ML-r2SCAN+rVV10 predicts that Mn₂₄Nb₄Sb₁₅Te₉ (P4₂/ncm, No. 138) has a ρ_calc of 6.62 g/cc.

ML-r2SCAN+U and HSE06 gives huntite-type NdCr₃(BO₃)₄ a longitudinal g_max of 60 mV m/N.

ML-r²SCAN predicts that Ni₂PtAl (P4/mmm, No. 123) has a maximum ρλ over the transport axes of 14.7 ×10⁻¹⁶ Ω m².

ML-r2SCAN+U predicts that NaCrW₂O₈ (P2/c, No. 13) has a 44 component of the elastic stiffness tensor in Voigt notation of 61.1 GPa.